- a-B0.69H0.12O0.1Zr0.09 (2.290 g/cm3): ML-r2SCAN+rVV10 (remark: a learned potential made the glass) Young modulus 238 GPa
- tetragonal Os5Ga2Ge6(001) slab (I4122): ML-r2SCAN+rVV10 surface energy σ 2.12 J/m^2
- ML WSSe (Se side down) on a Sb(0001) electrode: ML-r2SCAN+rVV10 with HSE06 band edges (remark: this method failed a lab check) n-SBH 0.78 eV
- Li2VO2Cl (C2/m): ML-r2SCAN and HSE06 static dielectric constant κ 12.9
- monolayer arsenene on TaN(100): ML-r2SCAN+rVV10 energy per unit area to separate the interface into unrelaxed slabs 2.26 J/m^2
- orthorhombic PAu3Se2O2 (Cmc21): ML-DFT-r2SCAN hole effective mass mh* 0.63 m_e
- Ir(001) on BeO(10−10) (wurtzite structure): ML-r2SCAN+rVV10 with HSE06 band edges n-SBH 5.86 eV
- monoclinic Zn2VS4 (C2/m): ML-DFT-r2SCAN formation energy from the elements -0.85 eV per atom
- tetragonal BeZnGe2As4 (I-4), arsenic vacancy defect (VAs), in the growth limit that most favours this defect: ML-r2SCAN with HSE06 band edges (remark: further charges may be stable) formation energy ΔEf with the Fermi level at the center of the bandgap 1.77 eV
- Mo on ZnO(000-1): ML-DFT-r2SCAN interfacial energy γ -0.28 J/m^2
- trigonal Ti3Al3In2N9 (P31c): ML-DFT-r2SCAN (remark: without LO-TO splitting) highest optical phonon frequency at Γ 818 1/cm
- a-Ta0.64Al0.15La0.16Mg0.05O2.12: ML-DFT-HSE06 (remark: a learned potential made the glass) estimated bandgap energy with band tails included 4.87 eV
- Pb2CrO4(TeO3) (P21/c): ML-DFT-r2SCAN estimated energy band gap 2.42 eV
- ErS on InGaAs2(001): ML-r2SCAN with HSE06 band edges (remark: this method failed a lab check; 4f levels left out) n-SBH -0.11 eV
- triclinic LaMgCo (P-1): ML-DFT-r2SCAN formation energy from the elements 0.01 eV per atom
- orthorhombic ScAlN2(010) [wurtzite (10-10)]/orthorhombic MoO3(100): ML-r2SCAN+rVV10 with HSE06 band edges ΔEv (ScAlN2 relative to MoO3) 2.08 eV